Task: estimate the ML model of the study of adsorption in HSE06 (starting from r2SCAN's structures) result for the (11$\bar{2}$0) face of LaAgZnAs$_{2}$ (space group P3m1).
Answer: energy of sulfur adsorption with the Heyd–Scuseria–Ernzerhof (HSE06) functional -0.7 eV

Q: What does ML-RPBE give for the (131) face of MgTi$_{5}$N$_{6}$ (space group C2/m)?
A: The adsorption energy of atomic carbon at the GGA-RPBE level is 3.7 eV.

Task: estimate the ML-r2SCAN meta-GGA result for the (010) surface of MnGa2Si3 (space group P21/c).
Answer: ΔE_Cl* (r2SCAN) -1.2 eV

Q: What does ML-RPBE give for the (10$\bar{1}$) face of HfZn$_{2}$Mo$_{3}$O$_{7}$ (space group Pm)?
A: The adsorption energy of atomic hydrogen at the GGA-RPBE level is -0.3 eV.